Predictions of a model fitted to DFT for materials that may not exist (not simulated directly):

[ML-HSE06] Ca₂SnSb₄F₁₉ in Pbca: high-frequency dielectric constant ε∞ = 2.46
[ML-r2SCAN] Na₃TlSe₃ in I4̄3m: electronic dielectric permittivity εel (r2SCAN meta-GGA) = 4.99
[ML-r2SCAN] CsIrPbH₆ in P3m1: high-frequency dielectric constant ε∞ = 4.41
[ML-r2SCAN] Zn₂SiSe₄ in I4̄2m: electronic dielectric permittivity εel (r2SCAN meta-GGA) = 6.05